These calculated values have been blurred a little, so none is exact.

The approximate DFT-r2SCAN value of the ε(−2/−3) − E_v for the complex formed by a titanium-on-hafnium substitution and a nitrogen-on-oxygen substitution in ferroelectric orthorhombic HfO2 is about 4.89 eV.
Result for the complex formed by a gallium-site vacancy and antisite zinc on the gallium sublattice in InGaZnO4 (P2/m, no. 10, atomically ordered alloy) (remark: Zn_Ga–v_Ga(-4) may not be converged), approximate DFT-HSE06 level, E_c − ε(−3/−4): 0.74 eV.
Result for Pnma YF3(010) on P63/mmc BN(0001), approximate r2SCAN+rVV10 with HSE06 band edges level, valence band offset ΔE_v (positive if lower in BN): -4.22 eV.
The n-type Schottky barrier obtained with approximate r2SCAN with HSE06 band edges for MoIr3 on β-Ga2O3(100) (remark: this method failed its lab check) is about 1.13 eV.
Note on the BAs (110) [F-43m]/OsSi (110) [P213] heterointerface: valence band offset ΔE_v (positive if lower in OsSi) with approximate r2SCAN+rVV10 with HSE06 band edges is -0.6 eV.
Within the approximate DFT-r2SCAN approximation, the three-dimensional migration energy for tin diffusing interstitially in AlAs (F-43m, no. 216, zinc-blende, q=+2) takes the value about 0.82 eV.
For the E_b (positive means attraction) for C(N)′ + Li(Al)′ ⇌ (C(N)–Li(Al))′′ for the complex formed by a lithium-on-aluminum substitution and a carbon-on-nitrogen substitution in w-AlN (remark: C_N–Li_Al can rearrange into a lower defect), the approximate DFT-r2SCAN value is about 0.62 eV.
System: the complex formed by a phosphorus-on-nitrogen substitution and a cadmium-on-gallium substitution in wurtzite GaN (remark: Cd_Ga–P_N can rearrange into a lower defect); functional: approximate DFT-HSE06; E_b (positive means attraction) for Cd(Ga)′ + P(N)^{×} ⇌ (Cd(Ga)–P(N))′: about 0.07 eV.
We report the approximate r2SCAN+rVV10 with HSE06 band edges n-type Schottky barrier for BN (0001) [P63/mmc] contacted by PdGa (111) [P213] (remark: this method failed a lab check: a barrier's change between two metals on one substrate) as about 2.45 eV.
For a Σ11(332) grain boundary in Mo with substitutional O at the loose site and substitutional S at the tight site, we find the approximate DFT-r2SCAN E_seg per defect to be -1.61 eV.
System: GaP on Si(001) with Se incorporated on Si sites at the interface (impurity sheet density 1.69×10¹⁴ cm⁻²); functional: approximate DFT-HSE06; E_seg (from bulk Si): -0.3 eV.
Entry for the GeSe/WSe2 vdW heterojunction (remark: this method failed a lab check: barrier for holes): approximate r2SCAN+rVV10 with HSE06 band edges valence band offset ΔE_v (positive if lower in GeSe) = about 0.16 eV.
With the approximate DFT-r2SCAN functional, the metastable ε(+2/+1) − E_v for the complex formed by an oxygen-site vacancy and a magnesium-on-zinc substitution in wurtzite ZnO (P63mc, no. 186) works out to about 1.31 eV.
According to approximate r2SCAN (VASP, relaxed), the change in electron Schottky barrier height for the Al-for-Si substitution in layer 2 of a-Ti0.50Si0.50/Si interface sample 4 (site 4, NN: 1 Ti + 4 Si) equals about 0.3 eV.
In the case of N substituting for As at the Al0.25Ga0.75As/GaAs(001) heterointerface (impurity sheet density 1.56×10¹⁴ cm⁻²), the change in band lineup (Al0.25Ga0.75As minus GaAs) from approximate DFT-HSE06 is about 0.0 eV.
For the interface between a-Hf0.8Al0.2O1.16N0.5 and GaN (remark: a learned potential made the glass; this method failed a lab check: barrier for electrons), approximate r2SCAN with hybrid band edges gives the conduction-edge offset (Hf0.8Al0.2O1.16N0.5 relative to GaN) as about 0.94 eV.
For a system consisting of the complex formed by a phosphorus-on-silicon substitution and an arsenic-on-silicon substitution in alpha-quartz SiO2, the approximate DFT-HSE06 metastable E_c − ε(+2/+1) is 5.0 eV.
